ML-r²SCAN+rVV10 predicts that the corundum-type Al2O3(11−20)–TiN(001) interface (remark: this method failed a lab check) has a W_sep of 1.14 J m-2.
ML-r²SCAN+rVV10 gives the CoSi2(111)–Ru(0001) interface (remark: this method failed a lab check) a W_sep of 4.46 J m-2.
ML-r²SCAN+rVV10 predicts that the TaN-terminated ε-TaN-type TaN(11−21)–NiAl(110) interface (remark: this method failed a lab check) has a W_sep of 2.71 J m-2.
ML-r²SCAN+rVV10 predicts that the PdSi(111)–In(101) interface (remark: this method failed a lab check) has a W_sep of 1.71 J m-2.
ML-r²SCAN+rVV10 predicts that the Li3PO4(010)–Pd(111) interface (remark: this method failed a lab check) has a W_sep of 0.74 J m-2.
ML-r²SCAN+rVV10 predicts that the NaTaO3(001)–Tl(0001) interface (remark: this method failed a lab check) has a W_sep of 0.42 J m-2.
ML-r²SCAN+rVV10 gives the Mo-terminated Mo2B(001)–Tl(0001) interface (remark: this method failed a lab check) a W_sep of 2.30 J m-2.
ML-r²SCAN+rVV10 predicts that the InTaO4(010)–In(101) interface (remark: this method failed a lab check) has a W_sep of 0.84 J m-2.
ML-r²SCAN+rVV10 predicts that the B-terminated HfB2(0001)–Pd(111) interface (remark: this method failed a lab check) has a W_sep of 4.65 J m-2.
ML-r²SCAN+rVV10 gives the Al-terminated AlB2(10−14)–In(101) interface (remark: this method failed a lab check) a W_sep of 1.37 J m-2.
ML-r²SCAN+rVV10 predicts that the RuB2(210)–Al(001) interface (remark: this method failed a lab check) has a W_sep of 2.87 J m-2.
ML-r²SCAN+rVV10 gives the Ca-terminated CaSnO3(010)–Cu3Au(111) interface (remark: this method failed a lab check) a W_sep of 0.93 J m-2.